Ga8SbAs7 in C2/c, at 300 K; ML-r2SCAN+rVV10; isotopically pure lattice thermal conductivity 25 W/(m K)
Am₂C₃Ge₃La₄O₂₁ in P1̄, #2, absolute temperature 300 K; ML-r²SCAN; isotopically pure lattice thermal conductivity 1.8 W/(m K)
ScBi2O4I in P4/mmm, at 300 K; ML-r²SCAN; isotopically pure lattice thermal conductivity 5 W/(m K)
Cu₂GaO₄ in C2/c, #15, absolute temperature 300 K; ML-r²SCAN; isotopically pure lattice thermal conductivity 12 W/(m K)
Y3InTe4Se2 in Cmc21, temperature: 300; ML-r2SCAN+rVV10; mean lattice thermal conductivity with one isotope of each element at 300 K by the Boltzmann equation in r2SCAN 1.8 W/(m K)
Ca₂CdHgLiO₁₂V₃ in Ibca, #73, temperature: 300; ML-r²SCAN; mean lattice thermal conductivity with one isotope of each element at 300 K by the Boltzmann equation in r2SCAN 1.3 W/(m K)
Cs₂NaO₄P in Pmc2₁, #26, absolute temperature 300 K; ML-r2SCAN+U; isotopically pure lattice thermal conductivity 0.8 W/(m K)
Cl₇Mo₃Rb in C2/c, #15, absolute temperature 300 K; ML-r2SCAN+U+rVV10; isotopically pure lattice thermal conductivity 0.5 W/(m K)
Cl₈Li₂Th in C2/m, #12, absolute temperature 300 K; ML-r2SCAN+rVV10; isotopically pure lattice thermal conductivity 1.0 W/(m K)
As₂Cs₄HfO₁₁SnZr in P4mm, #99; ML-r²SCAN; mean lattice thermal conductivity with one isotope of each element at 300 K by the Boltzmann equation in r2SCAN 2.1 W/(m K)
Mg3As2MoO9 in P-3m1, at 300 K; ML-r2SCAN+U; isotopically pure lattice thermal conductivity 5 W/(m K)
tetragonal holmium pyrogermanate, absolute temperature 300 K; ML-r²SCAN; isotopically pure lattice thermal conductivity 4 W/(m K)
NaYW2O8 in C2/c, at 300 K; ML-r²SCAN; isotopically pure lattice thermal conductivity 2.7 W/(m K)
Cs3BiTe3 in Pnma, at 300 K; ML-r2SCAN+rVV10; isotopically pure lattice thermal conductivity 0.25 W/(m K)
Au2SnSeS2 in Cmc21, at 300 K; ML-r2SCAN+rVV10; isotopically pure lattice thermal conductivity 1.6 W/(m K)
Cd₂MgSe₄Zn in I4̄, #82; ML-r2SCAN+rVV10; mean lattice thermal conductivity with one isotope of each element at 300 K by the Boltzmann equation in r2SCAN 5 W/(m K)